Rough figures, taken from calculations and perturbed at random

crystal  symmetry  case  method  remark  result
alpha-quartz GeO2  -  yttrium–aluminum defect pair (Y_Ge–Al_Ge)  approximate HSE06  Al_Ge–Y_Ge can rearrange into a lower defect  (−1/0) defect level above the top of the valence band 3.54 eV
wurtzite ZnO  P6_3mc, hexagonal  vacancy–magnesium defect pair (Vac_Zn–Mg_Zn)  approximate HSE06  -  binding energy Eb (Mg_Zn× + Vac_Zn′′ ⇌ (Mg_Zn-Vac_Zn)′′, positive if bound) -0.07 eV
monoclinic HfO2  -  niobium–indium defect pair (Nb_Hf–In_Hf)  approximate HSE06  -  binding energy Eb (EF at the CBM, positive if bound) 0.03 eV
diamond cubic Si  Fd-3m  In on Si's site next to Pt on Si's site  approximate HSE06  -  (−1/0) defect level above the top of the valence band 0.95 eV
beta-Si3N4  P63/m  Mg on Si's site next to a vacancy of N  approximate HSE06  -  binding energy Eb (neutral defects, positive if bound) 5.1 eV
diamond-cubic C  Fd-3m, cubic  vacancy-mediated germanium diffusion on the carbon sublattice, 2- charge state  approximate r²SCAN  -  Em (3D) 8.15 eV
4H-SiC  -  carbon–aluminum defect pair (C_i–Al_Si)  approximate HSE06  -  (−2/−1) defect level below the bottom of the conduction band 0.02 eV
2H-MoS2  -  chlorine–carbon defect pair (Cl_S–C_S)  approximate HSE06  -  binding energy Eb (EF at the VBM, positive if bound) 0.15 eV
wurtzite AlN  P6_3mc, hexagonal  vacancy–zinc defect pair (Vac_Al–Zn_Al)  approximate HSE06  Zn_Al–v_Al can rearrange into a lower defect; v_Al can rearrange into a lower defect  binding energy Eb (EF at midgap, positive if bound) -0.62 eV
zircon-type ZrSiO4  I4_1/amd, tetragonal  lithium hopping between interstitial positions, 1+ charge state  approximate r²SCAN  -  migration energy (Em) parallel to [0 0 1] 0.2 eV
bixbyite Y2O3  -  germanium–calcium defect pair (Ge_Y–Ca_Y)  approximate HSE06  -  binding energy Eb (Ca_Y× + Ge_Y• ⇌ (Ca_Y-Ge_Y)•, positive if bound) 0.83 eV
α-Al2O3  R-3c, rhombohedral  hafnium–chlorine defect pair (Hf_Al–Cl_O)  approximate HSE06  -  binding energy Eb (Cl_O• + Hf_Al• ⇌ (Cl_O-Hf_Al)••, positive if bound) -0.46 eV
2H-WS2  -  sulfur divacancy (Vac_S–Vac_S)  approximate HSE06  -  binding energy Eb (Vac_S′ + Vac_S× ⇌ (Vac_S-Vac_S)′, positive if bound) 0.27 eV
B1 MgO  -  vacancy–gallium defect pair (Vac_Mg–Ga_Mg)  approximate HSE06  -  binding energy Eb (Ga_Mg• + Vac_Mg• ⇌ (Ga_Mg-Vac_Mg)••, positive if bound) 0.25 eV
α-quartz SiO2  P3_221, trigonal  tin–magnesium defect pair (Sn_Si–Mg_Si)  approximate HSE06  the host may rearrange around Mg_Si–Sn_Si(0)  (−1/0) defect level above the top of the valence band 3.94 eV
wurtzite GaN  -  scandium–aluminum defect pair (Sc_Ga–Al_Ga)  approximate HSE06  -  binding energy Eb (EF at the VBM, positive if bound) -0.17 eV
bixbyite In2O3  -  fluorine–vacancy defect pair (F_i–Vac_In)  approximate HSE06  v_In–F_i(0) can rearrange into a lower defect; the host may rearrange around v_In–F_i(0); v_In–F_i can rearrange into a lower defect; F_i can rearrange into a lower defect  binding energy Eb (neutral defects, positive if bound) 1.48 eV
zinc-blende GaAs  F-43m, cubic  zinc–selenium defect pair (Zn_Ga–Se_As)  approximate HSE06  -  binding energy Eb (Se_As• + Zn_Ga′ ⇌ (Se_As-Zn_Ga)×, positive if bound) 0.48 eV
ZnGaInO4  P2/m, monoclinic  nitrogen–lithium defect pair (N_O–Li_Zn), compositionally ordered alloy  approximate HSE06  the host may rearrange around Li_Zn–N_O(+6); Li_Zn–N_O(+6) may not be converged; Li_Zn–N_O(+4) has rearranged away from the named sites; Li_Zn–N_O(+4) may not be converged  (+4/+6) defect level below the bottom of the conduction band 2.47 eV
WSe2  P63/mmc  In migration by the interstitial mechanism, bulk 2H, charge +1  approximate r²SCAN  r2SCAN's barrier changed by -0.24 eV from the smaller supercell to the larger, so it may not be converged in the cell's size  barrier to migration along the (0 0 1) plane 1.83 eV
beta-Ga2O3  C2/m, monoclinic  gallium–sulfur defect pair (Ga_i–S_O)  approximate HSE06  -  binding energy Eb (EF at the CBM, positive if bound) 0.2 eV
cubic Sc2O3  -  zirconium–aluminum defect pair (Zr_Sc–Al_Sc)  approximate HSE06  -  (0/+1) defect level below the bottom of the conduction band 0.59 eV
rutile (TiO2)  -  hydrogen–vacancy defect pair (H_i–Vac_O)  approximate HSE06  sensitive to the host's soft mode; v_O–H_i(+3) may not be converged; the atom fills the vacancy  (+1/+3) defect level above the top of the valence band 2.47 eV
A-type La2O3  -  hafnium–germanium defect pair (Hf_La–Ge_La)  approximate HSE06  the host may rearrange around Ge_La–Hf_La(-2)  binding energy Eb (Ge_La′′′ + Hf_La• ⇌ (Ge_La-Hf_La)′′, positive if bound) 0.59 eV
zircon-type HfSiO4  -  titanium–boron defect pair (Ti_Hf–B_Si)  approximate HSE06  the host may rearrange around B_Si–Ti_Hf(+1)  binding energy Eb (B_Si• + Ti_Hf× ⇌ (B_Si-Ti_Hf)•, positive if bound) 0.46 eV
ordered Hf0.5Zr0.5O2  Pc, monoclinic  yttrium–scandium defect pair (Y_Zr–Sc_Hf), compositionally ordered alloy  approximate HSE06  the host may rearrange around Sc_Hf–Y_Zr(+2); the host may rearrange around Sc_Hf–Y_Zr(+1)  (+1/+2) defect level above the top of the valence band -0.04 eV
zinc-blende BAs  F-43m, cubic  calcium hopping between interstitial positions, 2+ charge state  approximate r²SCAN  -  Em (3D) 2.45 eV
GaP  F-43m  Si migration by the interstitial mechanism, zinc-blende, charge +2  approximate r²SCAN  -  Em (3D) 0.75 eV